# Approximate values from a learned model

We ran ML-r2SCAN+U on Ba$_2$GdUO$_6$ in Fm-3m and found that its maximum local spin magnetic moment μ$_{spin}$ within a sphere is 6.91 Bohr magnetons.
When SnAs2Se3S3 in R3 is calculated with ML-r2SCAN+rVV10 and r2SCAN, the maximum e$_{33}$ over all directions is 0.13 C/m2.
When SrFeGe in P4/nmm is calculated with ML-r2SCAN+rVV10, the lattice vibrational free energy at 200 K is 0.8 meV/atom.
When Mg$_3$TeS$_2$ in Immm is calculated with ML-r2SCAN+rVV10, the cohesive energy (E$_{coh}$) is 3.76 eV atom⁻¹.